Estimates for ideal, clean interfaces

## Mg3Sb2(0001)/CaZn2P2(10-11)
estimated r²SCAN+rVV10 results
interface separation energy: 0.87 J m-2

## AuSn4(010)/ThRh3(100)
estimated r²SCAN+rVV10 results
interface separation energy: 3.94 J m-2

## Pm-3m NiAl(110) on Pnma SrGd2O4(001)
estimated r²SCAN+rVV10 results
remark: this method failed a lab check: work of separation
interface separation energy: 1.17 J m-2

## CoGa3(001)/SnF4(001)
estimated r²SCAN+rVV10 results
remark: this method failed a lab check: work of separation
interface separation energy: 0.69 J m-2